## NiGa3(221) surface [Pm-3m, No. 221]
ML-r2SCAN results
surface energy: 0.62 J/m²

## Ti4Cu4Hg(100) surface [P4/nmm, No. 129]
ML-r2SCAN results
surface energy: 1.92 J/m²

## Pb3CaGa2O9 [P-3m1], (10-10) surface
ML-r2SCAN results
surface energy: 0.67 J/m²

## Ca3CuIn3(101) surface [Imm2, No. 44]
ML-r2SCAN results
surface energy: 0.70 J/m²

## Zr5Sc5Ni12(010) surface [Cmmm, No. 65]
ML-r2SCAN results
surface energy: 1.56 J/m²

## TbOI(100) surface [P4/nmm, No. 129]
ML-r2SCAN results
surface energy: 0.58 J/m²

## Nb2VSe6S3(01-12) surface [P-3m1, No. 164]
ML-r2SCAN results
surface energy: 0.14 J/m²

## Sc2Ge(103) surface [I4/mcm, No. 140]
ML-r2SCAN results
surface energy: 1.43 J/m²